Output of a DFT surrogate for known or invented materials.

crystal & symmetry & system & theory & remark & acceptor level (0/-1) above E$_v$ [eV] \\
\hline
SnS & Pnma & In on Sn's site & ML-DD-RSH-CAM & further charges may be stable & 0.31 \\
Ca4Y2Si2O11 & C2 & Ca vacancy & ML-HSE06 & further charges may be stable & 0.92 \\
CdTe & P63mc & Li on Cd's site & ML-r²SCAN+rVV10 with HSE06 band edges & further charges may be stable & 0.07 \\
C$_{17}$H$_{16}$O$_3$ & P2$_1$ & missing C atom & ML-r²SCAN with HSE06 band edges & further charges may be stable & 3.57 \\
As$_2$S$_5$ (diarsenic pentasulfide) & P2$_1$2$_1$2$_1$ & missing S atom & ML-DD-RSH-CAM & further charges may be stable & 2.65 \\
SrY2Si3O10 & P-1 & N on O's site & ML-DD-RSH-CAM & further charges may be stable & 4.30 \\
RuS$_3$O$_8$ & Immm & Al at the Ru position & ML-r²SCAN with HSE06 band edges & further charges may be stable & 1.66 \\
Na$_3$SrTaO$_5$ & P$\bar{1}$ & Ta-on-Sr antisite & ML-HSE06 & further charges may be stable & 5.11 \\
LaOI (lanthanum oxide iodide) & P4/nmm & Zr at the La position & ML-HSE06 & further charges may be stable & 4.57 \\
ZrO$_2$ (zirconium(IV) oxide) & P2$_1$/c & C at the O position & ML-r²SCAN with HSE06 band edges & further charges may be stable & 3.08 \\
Sr$_2$ZnN$_2$ & I4/mmm & Li at the Zn position & ML-r²SCAN with HSE06 band edges & further charges may be stable & 0.26 \\
Ge$_4$SeS$_3$ & P$\bar{1}$ & N at the S position & ML-HSE06 & further charges may be stable & 0.20 \\
Be$_2$TaN$_3$ & Cc & Ga at the Ta position & ML-DD-RSH-CAM & further charges may be stable & 0.73 \\
LaSe2 & P21/c & As on Se's site & ML-HSE06 & further charges may be stable & 0.00 \\
Sn$_3$TeSe$_2$ & P3m1 & Ga at the Sn position & ML-r²SCAN+rVV10 with HSE06 band edges & further charges may be stable & 0.00 \\
Sc$_2$WN$_4$ & Pbam & N-on-W antisite & ML-DD-RSH-CAM & further charges may be stable & 1.03 \\
BaZr4(PO4)6 & R-3 & Tm on Ba's site & ML-HSE06 & further charges may be stable; 4f levels left out & 6.09 \\
Bi$_2$O$_2$(SeO$_3$) & Aem2 & N at the O position & ML-HSE06 & further charges may be stable & 1.05 \\
CdAl$_4$Sb$_4$Se & R3m & S at the Sb position & ML-DD-RSH-CAM & further charges may be stable & 1.62 \\
HgZn$_3$Se$_4$ & Pmn2$_1$ & Ag at the Hg position & ML-r²SCAN+rVV10 with HSE06 band edges & further charges may be stable & 0.19 \\
MgTeF$_6$ & R$\bar{3}$ & Te interstitial & ML-DD-RSH-CAM & further charges may be stable & 5.50 \\
Hf4SiI2N6 & P-1 & Nb on Hf's site & ML-r²SCAN+rVV10 with HSE06 band edges & further charges may be stable & 2.32 \\
SmOF (samarium oxide fluoride) & R$\bar{3}$m & Bi at the O position & ML-DD-RSH-CAM & further charges may be stable; 4f levels left out & 4.92 \\
Zn$_2$HfO$_4$ & C2/m & Zn-on-Hf antisite & ML-DD-RSH-CAM & further charges may be stable & 2.03 \\